The numbers that follow are not calculations or measurements: all are machine-learned estimates of what the specified method would give. Some random noise has been added.

The surrogate r2SCAN+rVV10 prediction for the impurity-modified work of separation of the Pb(111)/B-ended aluminium diboride-type VB2(0001) interface after the addition of O at a dose of 8.6e14 cm^-2 (remark: this method has passed no lab check, and failed one on pairs that react) is 0.85 J/m².
[surrogate r2SCAN] The interface segregation energy (lowest-energy interface site minus semiconductor bulk site) for In occupying one Si site in the interfacial region of Ni3Ge/Si(001) (remark: an idealized interface) is about -1.5 eV.
The binding energy for Sn on the Si sublattice and substitutional Mg on the Si site side by side in SiGe, ordered as zinc blende (the real alloy is random) (remark: all defects neutral), according to surrogate HSE06, is 0.33 eV.
The surrogate r2SCAN+rVV10 number for the relaxed work of separation of Pd(111) on rutile-type RuO2(110) with 11.5 atoms of S per square nanometre where the two meet (remark: this method has passed no lab check, and failed one on pairs that react) is about 0.60 J/m2.
For the pair dissociation energy (energy needed to split the neutral pair into isolated neutral defects) for the first-neighbour pair formed by vanadium at a site normally held by Si and a vacancy on the Ge sublattice in SiGe, ordered as zinc blende (the real alloy is random), the surrogate HSE06 value is 2.6 eV.
The binding energy (energy released when two neutral defects form a neutral pair) that surrogate HSE06 assigns to the first-neighbour pair formed by W at an interstitial site and Ag on the Ge sublattice in SiGe (F-43m) is 1.74 eV.
Evaluating the solute segregation energy (energy with the dopant at its preferred interface site less that with it in the semiconductor) for an interface between CaGe (CrB type) and Si(110) containing Sb on the Si sublattice (remark: an idealized interface) with surrogate r2SCAN gives -1.4 eV.
What does surrogate r2SCAN+rVV10 give for the work of separation (relaxed, with the impurity staying on whichever surface gives the lower energy) of β-gallia-type Al2O3(100) coated with RuAl(110), with 6.1e14 B atoms per square centimetre at the boundary (remark: this method failed a lab check: a work of adhesion's change between two substrates)? 0.5 J/m2.
When an interstitial Mo atom next to the N_i defect in Si is treated with surrogate HSE06, the neutral binding energy (referenced to the two isolated neutral defects, positive if pairing is favoured) is 1.60 eV.
According to surrogate r2SCAN, the segregation energy (minimum dopant energy over interface sites minus its energy within the semiconductor) for substitutional Zn at the interface of Y on Si(111) (remark: an idealized interface) equals -2.0 eV.
Note on the Re(0001)/PdSi(011) (MnP structure) interface after the addition of 5.7 atoms/nm² of Al (remark: this method has passed no lab check, and failed one on pairs that react): film-substrate work of separation (including relaxation, with the impurity remaining on the surface where it is more stable) with surrogate r2SCAN+rVV10 is about 3.7 J/m2.
Entry for EuSi2 on Si(001) with C on a host lattice site at the interface (remark: an idealized interface): surrogate r2SCAN segregation energy (best interface site versus semiconductor bulk, negative values favour pile-up) = -1.53 eV.
For a system consisting of NiAl(110)/Mo5Si3(101) (W5Si3 structure) with an amount of S equivalent to 1/2 ML between film and substrate (remark: this method has passed no lab check, and failed one on pairs that react), the surrogate r2SCAN+rVV10 work of separation is 1.45 J/m².
The surrogate r2SCAN number for the interfacial dopant segregation energy of an interface between La (fcc) and Si(110) containing a substitutional Be atom (remark: an idealized interface) is -1.62 eV.
Result for an interstitial Sc atom at the Si(001) face beneath a layer of Zn (remark: an idealized interface), surrogate r2SCAN level, segregation energy (negative when the best interface site is more stable than a site inside the semiconductor): -2.36 eV.
We report the surrogate r2SCAN+rVV10 interfacial work of separation for Co(0001) in contact with TiC(110) (rock salt structure) across an interface containing a sheet density of 6.6e14 B atoms per cm² (remark: this method has passed no lab check, and failed one on pairs that react) as 3.86 J/m².
We report the surrogate HSE06 defect-pair binding energy for the first-neighbour pair formed by the Ag interstitial and the Pt-on-Ge substitution in Ge (remark: all defects neutral) as 1.1 eV.
